{"compound": "KAlGeO4", "space_group": "P63", "method": "ML-r²SCAN+U", "hole mass (along c) [m_e]": 2.64}
{"compound": "ThGa4C4", "space_group": "I4/m", "method": "ML-r²SCAN", "hole mass (along c) [m_e]": 0.59}
{"compound": "NdAl3(BO3)4 (neodymium aluminum borate)", "space_group": "R32", "method": "ML-r²SCAN", "hole mass (along c) [m_e]": 8.1}
{"compound": "CuScSnTe2Se", "space_group": "Cmcm", "method": "ML-r²SCAN", "hole mass (along c) [m_e]": 0.82}
{"compound": "thallium copper zinc fluoride Tl2CuZnF6", "space_group": "I4/mmm", "method": "ML-r²SCAN", "hole mass (along c) [m_e]": 2.83}
{"compound": "calcium zinc arsenide Ca2ZnAs2", "space_group": "Pnma", "method": "ML-r²SCAN+rVV10", "hole mass (along c) [m_e]": 0.91}
{"compound": "tetragonal arsenic pentoxide", "method": "ML-r²SCAN", "hole mass (along c) [m_e]": 4.5}
{"compound": "rubidium potassium aluminum hydride RbKAl2H8", "space_group": "R-3", "method": "ML-r²SCAN", "hole mass (along c) [m_e]": 4.3}
{"compound": "rubidium cadmium hydride Rb3Cd2H7", "space_group": "I4/mmm", "method": "ML-r²SCAN", "hole mass (along c) [m_e]": 2.14}
{"compound": "Rb2CuPu3O12", "space_group": "R-3m", "method": "ML-r²SCAN", "hole mass (along c) [m_e]": 9.6}
{"compound": "CsZnIrBr6", "space_group": "P312", "method": "ML-r²SCAN+rVV10", "hole mass (along c) [m_e]": 11.0}
{"compound": "K5(O2)Br3", "space_group": "C2/m", "method": "ML-r²SCAN+rVV10", "hole mass (along c) [m_e]": 11.0}